Calculated results with some random noise added

We ran approximate HSE06 on the In(Hf)–Sn(Hf) pair in monoclinic hafnium dioxide (remark: the host may rearrange around In_Hf–Sn_Hf(+1)) and found that its (0/1+) CTL below the CBM is 5.63 eV.